Machine-learning estimates (not simulated directly).

We ran ML-r²SCAN+rVV10 on glassy Si0.8Ba0.2O0.72N0.72 (remark: a learned potential made the glass) and found that its mean bond length is 2.086 Å.
We ran ML-r²SCAN+rVV10 on glassy Ni36Y14Si27H23 (mass density 2.240 g cm⁻³) (remark: a learned potential made the glass) and found that its mean bond length is 2.256 Å.
We ran ML-r²SCAN+rVV10 on glassy Si8Te57Se35 (remark: a learned potential made the glass) and found that its mean bond length is 2.603 Å.
We ran ML-r²SCAN+rVV10 on glassy (ZrO2)0.691(SiO2)0.278(La2O3)0.031 (remark: a learned potential made the glass) and found that its mean bond length is 2.069 Å.
When glassy Si76N24 (at.%, mass density 2.255 g cm⁻³) is calculated with ML-r²SCAN+rVV10 (remark: a learned potential made the glass), the mean bond length is 2.148 Å.
We ran ML-r²SCAN on glassy Ti9Cr8Si69B14 (remark: a learned potential made the glass) and found that its mean bond length is 2.448 Å.
When amorphous Sb12Te55P33 is calculated with ML-r²SCAN+rVV10 (remark: a learned potential made the glass), the mean bond length is 2.638 Å.
We ran ML-r²SCAN+rVV10 on glassy (ZrO2)0.83(P2O5)0.129(Li2O)0.041 (remark: a learned potential made the glass) and found that its mean bond length is 2.034 Å.